Crystal; Symmetry; Theory; Predicted band gap [eV]
FrNaCuS2; I-4m2; ML-DFT-HSE06; 0.00
rubidium thallium iridium iodide (RbTl2IrI6); R-3, No. 148; ML-DFT-HSE06; 2.46
yttrium scandium selenide (YScSe3); Pnma, No. 62; ML-DD-r2SCANH with spin-orbit coupling; 2.12
bismuth tantalum oxide (BiTaO4); P21/c, No. 14; ML-G0W0 with spin-orbit coupling; 3.96
F2 Hg2 S1; P-3m1, No. 164; ML-DD-r2SCANH with spin-orbit coupling; 2.56
BaAg2CrS4; I-42m; ML-DFT-HSE06; 0.69
Bi1 Mg2 Na4 S8 Sb1; Fmm2, No. 42; ML-DFT-HSE06; 1.94
cesium yttrium vanadium bromide (CsYVBr6); C2/c, No. 15; ML-DFT-HSE06; 3.84
Ge1 O3 Y1; P21/c, No. 14; ML-G0W0 with spin-orbit coupling; 5.72
Cl3 I4 Nb3 Se1; P3m1, No. 156; ML-DFT-HSE06; 1.48
Ca1 F4 La2 S2; I4/mmm, No. 139; ML-DFT-HSE06; 2.71
Hf-W-Al-Sn compound Hf4WAl2Sn; P3m1, No. 156; ML-DFT-HSE06; 0.00
As1 Ge2 Mg2 P3; C2, No. 5; ML-DD-r2SCANH with spin-orbit coupling; 2.15
As2 Ca1 Cd2 Mn1 Sr4 Te5; P-42m, No. 111; ML-DFT-HSE06; 1.84
Ge4 Mo1 N14 Si1 Th4; P1, No. 1; ML-DFT-HSE06; 3.32
calcium copper vanadium selenide (CaCuVSe3); Cmcm, No. 63; ML-DFT-HSE06; 0.31
As1 In3 Te3; R3m, No. 160; ML-G0W0 with spin-orbit coupling; 0.66
La2YB3O9; C2/c; ML-DFT-HSE06; 6.78
magnesium titanium selenide (MgTiSe3); P63/mmc, No. 194; ML-DFT-HSE06; 0.00
magnesium platinum oxide (MgPtO3); P21/c, No. 14; ML-DFT-HSE06; 3.38
La3InPo6; Cmc21; ML-DFT-HSE06; 1.17
La1 S1 Sb1 Se2; Pnma, No. 62; ML-HSE06+D3; 1.31
Cd9 F12 N2 S6; P42/nmc, No. 137; ML-G0W0 with spin-orbit coupling; 3.31
BaSr2Nb4Pb4O21; P-1; ML-DFT-HSE06; 2.76